Output of a DFT surrogate for real and hypothetical materials:

- La2AlFe5Si5 (#12): ML-r2SCAN meta-GGA plasma frequency 1.56 eV
- Sc6CoPo2 (#189): ML-r2SCAN meta-GGA plasma frequency 1.88 eV
- La3Zn2Pt3 (#193): ML-r2SCAN meta-GGA plasma frequency 2.97 eV
- CaTi2CuNi2H5 (#156): ML-r2SCAN meta-GGA plasma frequency 2.13 eV